Surrogate-model predictions

* L12 TmIn3(111)/marcasite-type NiSb2(010) interface: ML-estimated r2SCAN+rVV10 work of separation 1.37 J/m²